Estimates, from a fitted model

# ML-estimated elastic constant C33 [gigapascals]; ML-estimated total thermal conductivity [W/m·K]; ML-estimated volume per atom [Å³]
ScAsO₄ (scandium orthoarsenate) (space group P3₁21): 300 7.6 12.04
La₀.₉Ho₀.₁: 52 9 36.5
Mn₃Tl: 150 5.3 16.63
EuBr: 43 1.5 33.6
In2NiAg2Se5: 75 0.61 23.4
InSbS₄: 42 1.5 23.7
AlN₀.₅P₀.₅: 200 26 14.66